A fitted model's guesses for real and hypothetical materials:

ML-r2SCAN+rVV10 predicts that barium(110) deposited on tungsten disilicide (110) (remark: this method failed a lab check) has a separation work of 1.8 J/m2.

an ML model of the study of adsorption in HSE06+D4 (starting from r2SCAN's structures) predicts that the (111) surface of Y2Li2O7 [Fd-3m] has an adsorption energy ΔE_F calculated with HSE06+D4 of 0.2 eV.

ML-r2SCANh gives Be3 Cd12 Pb1 S16 [#217] an estimated E<sub>gap</sub> of 2.0 eV.

ML-r2SCAN+rVV10 predicts that Rh(001) on Ti-ended Ti5Si3(10−11) (Mn5Si3 structure) (remark: this method failed a lab check) has a separation work of 5.5 J/m2.

ML-GGA-PBEsol gives Hg1 Mn2 Se4 [#227] an electron-phonon resistivity at 300 K of 108 micro-ohm cm.

ML-r²SCAN gives Al2 Ge1 O8 Y2 [#36] a high-frequency dielectric constant of 3.3.

ML-r2SCAN+rVV10 predicts that a dilute Ru solute in Co [R-3m] has a solution enthalpy referenced to the pure solute element of 0.8 eV.

ML-r²SCAN predicts that the (111) Bi1 Pd6 Zn1 surface [#200] has a surface energy γ of 1.3 J/m2.

ML-r²SCAN predicts that the (110) face of RbAu (rubidium auride) [#221] has an ionization potential of 3.4 eV.

ML-r2SCAN+rVV10 with HSE06 band edges gives the zinc telluride (110)/bismuth indate (110) interface, coincidence cell 3 a valence band offset of ZnTe with respect to BiInO<sub>3</sub> of 1.7 eV.

ML-r²SCAN predicts that B5 K3 O10 Sr1 [#14] has a m<sub>e</sub>* of 0.6 m_0.

ML-r²SCAN gives the (010) Al5 As3 Te3 surface [#8] an ionization potential of 5.4 eV.

ML-r2SCAN with HSE06's shift predicts that non-crystalline Sn<sub>0.7</sub>Ge<sub>0.2</sub>Zn<sub>0.1</sub>O<sub>1.9</sub> (remark: a learned potential made the glass; this method failed a lab check) has an estimated Tauc gap of 2.4 eV.

ML-r2SCAN+U predicts that Ba2PuO5(OH) [P1] has a B<sub>0</sub> of 61 GPa.

ML-BEEF-vdW, on RPBE's structures gives the (11-20) Al3 Cu1 Nb2 surface [#166] a BEEF-vdW adsorption energy of COOH of -1.5 eV.

ML-r2SCAN+rVV10 predicts that the (102) surface of LiSiBS4 [I-4] has a surface energy γ of 0.6 J/m2.